Predictions of a model fitted to DFT (not simulated directly).

- SrLa$_{18}$Y$_2$Ag$_{15}$ intermetallic in Cmmm: ML-r2SCAN predicted band-gap energy 0.0 eV